These calculated values have been blurred a little, so none is exact

formula	symmetry	system	theory	binding energy (positive if they attract) (Nb_Hf(0) + Sn_Hf(-2) → Nb_Hf–Sn_Hf(-2)) [eV]
monoclinic HfO2	P21/c	Nb on Hf's site next to Sn on Hf's site	approximate HSE06	-0.2